1. BaBr2HgO2Pb in #8: ML-r2SCAN+rVV10 mh* 2.22 mₑ